{"compound": "TiMgGeO5", "space_group": "P-3m1", "method": "ML-r²SCAN", "vibrational contribution to the free energy at 200 K [meV/atom]": 66.4}
{"compound": "CrZnO4", "space_group": "Cmcm", "method": "ML-r²SCAN", "vibrational contribution to the free energy at 200 K [meV/atom]": 63.8}
{"compound": "AlGaCu2Te4", "space_group": "I-42m", "method": "ML-r²SCAN", "vibrational contribution to the free energy at 200 K [meV/atom]": -3.1}
{"compound": "Y4Al2Ni7B4C5", "space_group": "Cmmm", "method": "ML-r²SCAN", "vibrational contribution to the free energy at 200 K [meV/atom]": 55.0}
{"compound": "HgZnCaK2Se4", "space_group": "C2/m", "method": "ML-r²SCAN+rVV10", "vibrational contribution to the free energy at 200 K [meV/atom]": -12.7}
{"compound": "Bi3SmO6", "space_group": "Ia-3", "method": "ML-r²SCAN", "vibrational contribution to the free energy at 200 K [meV/atom]": 27.1}
{"compound": "ThWO4(TeO3)", "space_group": "P21/c", "method": "ML-r²SCAN", "vibrational contribution to the free energy at 200 K [meV/atom]": 52.8}
{"compound": "CdO2", "space_group": "I4/mmm", "method": "ML-r²SCAN", "vibrational contribution to the free energy at 200 K [meV/atom]": 39.0}
{"compound": "AuPd5Cu10Mn2Mg6", "space_group": "Pbam", "method": "ML-r²SCAN", "vibrational contribution to the free energy at 200 K [meV/atom]": 9.4}
{"compound": "Nb2MgO6", "space_group": "P4_2/mnm", "method": "ML-r²SCAN", "vibrational contribution to the free energy at 200 K [meV/atom]": 60.8}
{"compound": "TiZn2Te4", "space_group": "I-4", "method": "ML-r²SCAN+rVV10", "vibrational contribution to the free energy at 200 K [meV/atom]": -9.9}
{"compound": "Si3H9AlCl3P", "space_group": "P2_1/m", "method": "ML-r²SCAN+rVV10", "vibrational contribution to the free energy at 200 K [meV/atom]": 128.2}